# ML estimates for real and hypothetical materials

Within ML-r²SCAN, orthorhombic Hf2Zr2Nb2ZnBi (Pmma, No. 51) is found to have a ρλ product along the least favorable axis of 26.7 ×10⁻¹⁶ Ω m². TaNiGa (P-62m) was studied in ML-r²SCAN, where its ρλ product along the least favorable axis equals 62 ×10⁻¹⁶ Ω m². CaOsB2 (Pnma) was studied in ML-r²SCAN, where its ρλ product along the least favorable axis equals 67 ×10⁻¹⁶ Ω m². tetragonal Nb2TiZnC (P4/mmm, No. 123) was studied in ML-r²SCAN, where its ρλ product along the least favorable axis equals 53 ×10⁻¹⁶ Ω m². monoclinic Ti6NbIn3 (P21/m, No. 11) was studied in ML-r²SCAN, where its ρλ product along the least favorable axis equals 62 ×10⁻¹⁶ Ω m². Within ML-r²SCAN, hexagonal Sc3Zr3RuSb2 (P-62m, No. 189) is found to have a ρλ product along the least favorable axis of 32.7 ×10⁻¹⁶ Ω m². Within ML-r²SCAN, hexagonal WAuY (P-62m, No. 189) is found to have a ρλ product along the least favorable axis of 32.1 ×10⁻¹⁶ Ω m². Within ML-r²SCAN, orthorhombic CaPt5Si2 (Immm, No. 71) is found to have a ρλ product along the least favorable axis of 26.0 ×10⁻¹⁶ Ω m². orthorhombic ZrOAl2 (Pnma, No. 62) was studied in ML-r²SCAN, where its ρλ product along the least favorable axis equals 78 ×10⁻¹⁶ Ω m². Within ML-r²SCAN, tetragonal Pd6PtAs (P4/mmm, No. 123) is found to have a ρλ product along the least favorable axis of 12.4 ×10⁻¹⁶ Ω m². Within ML-r²SCAN, YGdRu2 (P63/mmc) is found to have a ρλ product along the least favorable axis of 26.0 ×10⁻¹⁶ Ω m². CaScZrPt2 (I-4m2) was studied in ML-r²SCAN, where its ρλ product along the least favorable axis equals 20.5 ×10⁻¹⁶ Ω m².